Estimates for ideal, clean interfaces

Formula  Theory  Work of interfacial separation [J/m^2]
Pm-3m ScPt(110) on Im-3m Ta(110)  ML-r²SCAN+rVV10  3.98
Pnma Nd2S3(101) on F-43m GaAs(110)  ML-r²SCAN+rVV10  0.54
Cmcm NbB(111) on P63/mmc Ti(10-11)  ML-r²SCAN+rVV10  4.86
orthorhombic InPO₄(011) deposited on cubic CuCl(100)  ML-r²SCAN+rVV10  0.94